Estimated by a model fitted to DFT

| Crystal | Symmetry | Case | Method | Remark | Result |
|---|---|---|---|---|---|
| Al2O3 | R-3c | -4 state of vacancy-mediated Cu_Al (V_Al partner), corundum | surrogate r2SCAN | - | migration barrier 2.32 eV |
| SiGe, ordered as zinc blende (the real alloy is random) | - | nearest-neighbour configuration of the F interstitial and Sb substituting for Si | surrogate HSE06 | - | binding energy at E_F = the conduction band's bottom 0.41 eV |
| polar orthorhombic HfO2 | - | Lu_Hf-Mg_Hf pair | ML-HSE06 | shallow levels aren't counted | transition level below conduction band (-1/-3) 4.51 eV |
| C | - | Nb_C bound to a nearest-neighbour C vacancy in charge state -1, diamond-cubic | ML-HSE06 | - | kinetic barrier to long-range diffusion 9.46 eV |
| germanium | - | K occupying one Ge site as a nearest neighbour of Ga occupying one Ge site | ML-estimated HSE06 | shallow levels aren't counted | transition level for +1/0 relative to the VBM 0.09 eV |
| 4H-SiC | P63mc | nearest-neighbor pair of a Sr atom occupying a Si site and F in place of one C atom | ML-predicted HSE06 | shallow levels aren't counted | (+1/0) level measured from the valence band maximum 1.8 eV |
| monoclinic ZrO2 | - | Mg on Zr's site next to interstitial N | ML-predicted HSE06 | - | binding energy for Mg_Zr(-1) + N_i(+2) → Mg_Zr–N_i(+1) 2.55 eV |
| zinc-blende ZnSe | - | +1 state of interstitial Au | estimated HSE06 | - | diffusion barrier 0.47 eV |
| diamond cubic Si | Fd-3m | N on Si's site next to Re on Si's site | ML-estimated HSE06 | shallow levels aren't counted | ε(+1/0) above the valence band maximum 0.77 eV |
| cubic CaF2 | - | Na on the Ca site paired with substitutional Se on the F sublattice | ML-HSE06 | - | complex binding energy for total charge +4 1.67 eV |
| beta-Ga2O3 | C2/m | Nb on Ga's site next to interstitial O | ML-HSE06 | shallow levels aren't counted | E(0/-1) − E_VBM 3.65 eV |
| α-quartz SiO2 | - | complex of the O vacancy and a Si atom at an interstitial site | estimated HSE06 | - | binding energy (positive if they attract) (v_O(+2) + Si_i(+2) → v_O–Si_i(+4)) -2.02 eV |
| rutile TiO2 | - | Ga atom occupying a Ti site next to a K_i interstitial | ML-estimated HSE06 | - | pair binding energy at total charge 0 0.19 eV |
| La2O3 | - | vacancy-assisted P on La sites (with V_La) carrying total charge -1, hexagonal | ML-r2SCAN | - | migration energy 2.37 eV |
| InGaZnO4 | P2/m | substitutional Ga on the Zn site directly beside substitutional Sr on the Ga site, an ordered alloy | ML-predicted HSE06 | - | neutral binding energy 2.7 eV |
| Hf0.5Zr0.5O2 in hafnia's polar orthorhombic form, with Hf and Zr in alternate (001) planes | - | magnesium atom occupying a hafnium site beside a Cd_Hf substitution | ML-predicted HSE06 | - | binding energy of the pair in charge state +1 1.08 eV |
| B4 ZnO | - | one Li atom in an interstitial position paired with one F atom in an interstitial position at nearest-neighbour distance | ML-estimated HSE06 | shallow levels aren't counted | distance of the +1/0 level below the conduction band 2.38 eV |
| YOF | R-3m | Ca migration by the vacancy mechanism, rhombohedral, on Y's site, paired with a vacancy of Y, charge -4 | ML-HSE06 | - | migration energy 2.82 eV |
| zircon-type ZrSiO4 | - | Mg substituting for Si paired with a C interstitial | ML-predicted HSE06 | - | binding energy for Mg_Si(-1) + C_i(+4) → Mg_Si–C_i(+3) 3.06 eV |
| SnO | P4/nmm | Br migration by the vacancy mechanism, tetragonal, on O's site, paired with a vacancy of O, charge +3 | estimated r2SCAN | - | hopping barrier for long-range diffusion 1.56 eV |
| bixbyite In2O3 | - | interstitial O atom next to the Re-on-In substitution | ML-estimated HSE06 | shallow levels aren't counted | ε(+2/+1) referenced to the valence band edge 1.78 eV |
| β-Si3N4 | - | La at a site normally held by Si next to Si substituting for N | estimated HSE06 | shallow levels aren't counted | 0/-2 charge-state transition energy above the VBM 4.09 eV |
| wurtzite AlN | - | Hf on Al's site next to Mn on Al's site | ML-estimated HSE06 | - | charge-conserving binding energy for Hf_Al(+1) + Mn_Al(0) → Hf_Al–Mn_Al(+1) 0.21 eV |
| GaN | P63mc | interstitial Zr diffusion, wurtzite, charge 0 | ML-predicted r2SCAN | - | long-range migration barrier 1.56 eV |
| cubic Sc2O3 | Ia-3 | Lu substituting for Sc with an interstitial Ni atom as its nearest neighbour | surrogate HSE06 | - | binding energy of the -1 complex 0.19 eV |
| ZnS | - | Ti interstitial in the +4 charge state, zinc-blende | ML-estimated r2SCAN | - | migration barrier 1.83 eV |
| tetragonal SrTiO3 | - | nearest-neighbor pair of the Sr vacancy and P at an O site | ML-predicted HSE06 | shallow levels aren't counted | +3/+1 level relative to the VBM 2.02 eV |
| SnO2 | P42/mnm | migration of interstitial Pd, rutile, charge 0 | ML-predicted r2SCAN | - | energy barrier for diffusion (excluding formation) 0.35 eV |
| hafnon, HfSiO4 | - | Ba on Si's site next to Sn on Si's site | ML-predicted HSE06 | - | energy gain upon Ba_Si(+2) + Sn_Si(0) → Ba_Si–Sn_Si(+2) 0.22 eV |
| cubic BN | - | interstitial Pt in the +2 charge state | ML-HSE06 | - | energy barrier for diffusion (excluding formation) 2.5 eV |
| quartz-type GeO2 | - | scandium on the germanium site next to an extra, interstitial fluorine atom | surrogate HSE06 | - | binding energy (positive if they attract) (Sc_Ge(-1) + F_i(0) → Sc_Ge–F_i(-1)) 0.91 eV |
| zinc-blende GaP | F-43m | Re_Ga-V_P complex | surrogate HSE06 | - | pair binding energy (Re_Ga(0) + v_P(+1) → Re_Ga–v_P(+1)) 1.07 eV |